# ML estimates for materials that may not exist

* Sc4RuIr3 (I4/mmm, no. 139): ML-r²SCAN shear modulus 82 GPa
* Ti15Si4Ge8Te3 (R-3m, no. 166): ML-r²SCAN shear modulus 62 GPa
* Ni6Ge3Sb (C2, no. 5): ML-r²SCAN shear modulus 63 GPa
* SiIOF5 (P1, no. 1): ML-r²SCAN+rVV10 shear modulus 9.7 GPa